Estimates, from a fitted model

ML-estimated Debye temperature θ_D [K]:
Sm2Ge5Pt3, 271
Sr3Sb0.4975Bi1.3925Sn0.1Se0.01, 178
NiAu3, 196
NiSnTe, 243
BaFeB2S5, 275
VSiNiRu, 353
Cu3O, 293
TiVSi, 515
Tm3Mn3Ga2F, 296
TbRh5.1Ir0.9Ge4, 332
AlLiNi2, 464
NaIn6Se8, 185
SmIr2B2, 275
Ge0.05Sn0.95O2, 554
Sr2HBr7O14, 211
CuRh2Se3.68Te0.32, 194